# Estimates from a network trained on simulations for materials that may not exist

formula & symmetry & system & method & surface energy [J/m²] \\
\hline
Ca5V3O13 & P63/m & (0001) surface & ML-r2SCAN+U & 0.75 \\
YGeTaO6 & P312 & (2-1-12) surface & ML-r²SCAN & 1.15 \\